Estimated by a model fitted to DFT

| Formula | Theory | Remark | Work of separation [J/m²] |
|---|---|---|---|
| P-3m1 Ti2O(0001) on R-3 CrGeTe3(0001) | ML-estimated r2SCAN+rVV10 | this method failed a lab check: work of separation | 2.2 |
| dihafnium silicide (101) (I4/mcm) grown on molybdenum digermanide (001) (Pnma) | ML-estimated r2SCAN+rVV10 | - | 3.6 |
| P63/mmc Hf2S(0001) on Fd-3m Ge(111) | ML-estimated r2SCAN+rVV10 | this method failed a lab check: work of separation | 3.09 |
| dinickel silicide (001) (Pnma) grown on protactinium nitride (100) (Fm-3m) | ML-estimated r2SCAN+rVV10 | - | 2.98 |
| I4/mmm MoSi2(101) on Pmn21 WTe2(001) | ML-estimated r2SCAN+rVV10 | - | 0.61 |
| NdZn (110) (Pm-3m) grown on zinc sulfide (110) (F-43m) | ML-estimated r2SCAN+rVV10 | this method failed a lab check: work of separation | 1.89 |
| Ba(110) on InTaO4(−111) (wolframite structure) | ML-estimated r2SCAN+rVV10 | this method failed a lab check: a work of adhesion's change between two substrates | 2.38 |
| indium antimonide (110) (F-43m) grown on SrNiF6 (10-10) (R-3m) | ML-estimated r2SCAN+rVV10 | - | 1.38 |
| hafnium pentatelluride (010) (Cmcm) grown on magnesium silicide (111) (Fm-3m) | ML-estimated r2SCAN+rVV10 | this method failed a lab check: work of separation | 0.41 |
| terbium arsenide (100) (Fm-3m) grown on Zr3Al3C5 (0001) (P63/mmc) | ML-estimated r2SCAN+rVV10 | - | 1.56 |
| Y5Si3 (0001) (P63/mcm) grown on LaCu2 (0001) (P6/mmm) | ML-estimated r2SCAN+rVV10 | - | 2.7 |
| nickel arsenide (10-10) (P63/mmc) grown on molybdenum mononitride (11-20) (P63mc) | ML-estimated r2SCAN+rVV10 | - | 2.03 |
| nickel subsulfide (10-11) (R32) grown on Ca3Ti2O7 (100) (Cmc21) | ML-estimated r2SCAN+rVV10 | this method failed a lab check: work of separation | 1.14 |
| trititanium aluminide (20-21) (P63/mmc) grown on titanium disulfide (0001) (P-3m1) | ML-estimated r2SCAN+rVV10 | this method failed a lab check: work of separation | 2.73 |
| zirconium monogermanide (110) (Pnma) grown on molybdenum phosphide (10-11) (P-6m2) | ML-estimated r2SCAN+rVV10 | - | 2.86 |
| ruthenium (0001) on an yttrium tantalate (−111) substrate | ML-estimated r2SCAN+rVV10 | this method failed a lab check: a work of adhesion's change between two substrates | 1.24 |